Approximate values from a learned model:

ordered Ba₀.₅Ca₀.₅Sb₂S₄ in P-3 | ML-HSE | predicted band gap: 2.37 eV